Surrogate-model predictions

- cubic CsCl(100) on top of rhombohedral CaSnO3(10-14): ML-r²SCAN+rVV10 work of separation per unit area 0.64 J/m2